Estimates for ideal, clean interfaces

compound, functional, remark, work of separation [J/m^2]
FeRh (110) grown on PtSi (100), ML-estimated r2SCAN+rVV10, -, 3.4
La3TaO7 (001) grown on CaF2 (110), ML-estimated r2SCAN+rVV10, -, 1.75
Pd2Si (10-10) grown on HfGeO4 (112), ML-estimated r2SCAN+rVV10, this method failed a lab check: work of separation, 2.03
LaRhO3 (100) grown on NdScO3 (100), ML-estimated r2SCAN+rVV10, -, 3.17
YbSi2 (10-11) grown on LiBr (110), ML-estimated r2SCAN+rVV10, this method failed a lab check: work of separation, 0.74
Pm-3n V3Ge(110) on Pm-3m MgAu(110), ML-estimated r2SCAN+rVV10, -, 2.89
Bi2Se3O10 (100) grown on Bi2Al4O9 (001), ML-estimated r2SCAN+rVV10, -, 0.45
Ag2O (100) grown on GdTaO4 (11-1), ML-estimated r2SCAN+rVV10, -, 1.23